Learned estimates of DFT results for materials that may not exist (not calculations):

ML-r2SCAN with HSE06's shift run on amorphous Zr37La32Ge31 oxide (remark: a learned potential made the glass; this method failed a lab check) finished: estimated E_Tauc = 5.3 eV
ML-r2SCAN run on NaTlRe2O8 (space group P1) finished: static relative permittivity = 8
ML-r2SCAN run on a-Si0.74Sc0.19Sr0.07O1.18N0.437 (remark: a learned potential made the glass) finished: estimated gap with tail states = 3.3 eV
ML-r2SCAN+D4 run on La2Ga2SnGeSe2 (space group I4/mmm) finished: K_0 = 63 GPa
ML-HSE06 run on Sc6Ta2Bi4O7 (space group Pbam) finished: estimated band gap = 0.0 eV
an ML model of the study of a defect (r2SCAN, against HSE06's band edges, with one trapped carrier's self-interaction removed) run on BeS (space group Fm-3m), Li on Be's site (remark: further charges may be stable) finished: formation energy of the defect with the Fermi level at mid-gap, under growth conditions that favour it = -0.6 eV
ML-r2SCAN+rVV10 run on Zr2Nb3Zn8Si3Ir3 (space group P3), (02-21) surface finished: work function Φ = 4.3 eV
ML-PBEsol run on Y3Ta4Mn2Cu2Re2 (space group Fm-3m), (110) slab finished: γ_surf = 2.1 J/m2
ML-r2SCAN+rVV10 with HSE06 band edges run on I4/mmm In(101) on P-4m2 CdZnTe2(100) [zincblende (110)] (remark: this method failed a lab check) finished: barrier height Φ_Bn = 0.8 eV
ML-r2SCAN+rVV10 with HSE06 band edges run on F-43m NiMnSb(111) on P63/mmc WS2(0001) (remark: this method failed a lab check) finished: barrier height Φ_Bn = 0.5 eV
ML-r2SCAN+rVV10 run on amorphous Zn63Ge33Sn4 oxide (remark: a learned potential made the glass) finished: volumetric mass density = 5.2 g/cm³
ML-r2SCAN run on Ca4Hf3TiO12 (space group R-3) finished: electron effective mass = 11 m_e
ML-r2SCAN+rVV10 with HSE06 band edges run on Fd-3m LaRu2(111) on Pna21 CdP2(100) (remark: this method failed a lab check) finished: barrier height Φ_Bn = 0.9 eV
ML-r2SCAN run on a-Si0.67Ta0.33O1.174N0.661 (remark: a learned potential made the glass) finished: estimated gap with tail states = 2.4 eV
ML-DD-r2SCANH with spin-orbit coupling run on Cs3IO5 (space group P4/nmm) finished: estimated band gap = 5.5 eV
ML-r2SCAN run on Ra4Mg(CN2)4F2 (space group P2_1/c) (remark: without LO-TO splitting) finished: highest-frequency Γ mode without LO–TO splitting = 2121 cm⁻¹